Sr4Si13Ge3C14 [Pnma], at T = 300 K by ML-DFT-r2SCAN => isotopically pure lattice thermal conductivity 12.4 W/(m K)
Cu3NiO6 [R3] by ML-r2SCAN+U => predicted band gap 0.23 eV
GaAs/InxGa1−xP (x = 0.0625) heterostructure (substrate: In0.6875Al0.3125P(110)) by ML-HSE06 + SOC (remark: this method failed a lab check) => electron barrier from the first layer into the second 0.18 eV
P63/mmc Nb2AlC(10-10) on Fm-3m SrTe(100) by ML-r2SCAN+rVV10 with HSE06 band edges (remark: this method failed a lab check) => electron barrier 0.63 eV
Pb2As3O6Cl [P21/m] by ML-DFT-r2SCAN => hole mass 2.84 m_e
LiIrCu [Imma] by ML-DFT-PBEsol => bulk modulus 154 GPa
In5Cl9 (10-11) deposited on NdSb (100) by ML-r2SCAN+rVV10 (remark: this method failed a lab check) => work of separation 0.48 J/m²
amorphous Sb22Ga78 by ML-r2SCAN+rVV10 (remark: a learned potential made the glass) => Young's modulus 60 GPa
TlMn5Te6 [P-3m1] by ML-r2SCAN+rVV10 => predicted band gap 0.00 eV
a-Ge–Si–Sb–Te–Se (29 at.% Ge, 19 at.% Si, 8 at.% Sb, 16 at.% Te and 28 at.% Se) by ML-DFT-HSE06 (remark: a learned potential made the glass) => predicted gap without tail states 1.62 eV
Sc5Si3/H-terminated diamond (111) by ML-r2SCAN with HSE06 band edges (remark: this method failed a lab check) => electron barrier 4.49 eV
a-GaBiTeOx (Ga:Bi:Te = 44:43:13) by ML-DFT-r2SCAN (remark: a learned potential made the glass) => static dielectric constant 18.9
Ca11TeC9S4 [P-1] by ML-HSEsol => predicted band gap 1.64 eV
Rb3CeP2S8 [P21] by ML-r2SCAN and r2SCAN+rVV10 => static dielectric constant 8.1
Ca2YScO5 [Cmc21] by ML-DFT-r2SCAN => mean electron effective mass 0.91 electron masses
a-Ge–Sb–Te (22 at.% Ge, 23 at.% Sb and 55 at.% Te) by ML-r2SCAN+D3 (remark: a learned potential made the glass) => formation energy 0.02 eV/atom
Cu3AlAsSe5 [Cc] by ML-DFT-HSE06 => predicted band gap 0.00 eV
Ga [I41/amd], isolated Ba solute atom by ML-DFT-r2SCAN => heat of solution from its element 1.21 eV
YGaO3 [C2/c] by ML-HSE06, on the structure from r2SCAN => electronic permittivity in HSE06 3.41
CoTe [P4/mmm], (103) surface by ML-DFT-r2SCAN => work function 4.67 eV
BeInSiAgS4 [P21/c] by ML-DFT-r2SCAN => predicted band gap 2.10 eV
BaSrSiS4 [P21/m], (10-1) surface, from the bulk band edges by ML-r2SCAN+rVV10 => ionization potential 4.60 eV
Sc2AuSe [Cmcm] by ML-DFT-r2SCAN => resistivity at 300 K 47 μΩ cm
Ca6Bi2AsP [P21/c], cesium atom occupying a calcium lattice site by ML-DD-RSH-CAM (remark: further charges may be stable) => transition level above valence band (0/-1) 0.42 eV
InAs1−xPx (x = 0.5625)/InxGa1−xP (x = 0.8125) heterostructure (substrate: GaAs(001)) by ML-HSE06 + SOC (remark: this method failed a lab check) => electron barrier from the first layer into the second 0.27 eV
InxGa1−xAs (x = 0.8125)/InxAl1−xAs (x = 0.5) heterostructure (substrate: In0.625Al0.375P(001)) by ML-HSE06 + SOC (remark: this method failed a lab check) => electron barrier from the first layer into the second 0.69 eV
Y3Pd5 [P4/mmm], Pd_Y–Y_Pd double antisite, charge: 0 by ML-DFT-r2SCAN => energy to exchange two nearby atoms 2.54 eV
Fr4RaSr2CaBi4 [Pmn21] by ML-r2SCAN+rVV10 => formation energy -0.85 eV per atom
NiGeO3 [Pmma] by ML-DFT-r2SCAN => hole mass 2.96 m_e
amorphous Zr45Hf42Ta13 oxide by ML-r2SCAN+rVV10 (remark: a learned potential made the glass) => formation energy -3.60 eV/atom
ZnTeSe2 [P21/c] by ML-r2SCAN+rVV10 => shear modulus 12.9 GPa
PtSnSi [R-3m], (01-15) facet by ML-DFT-r2SCAN => surface energy 0.76 J/m²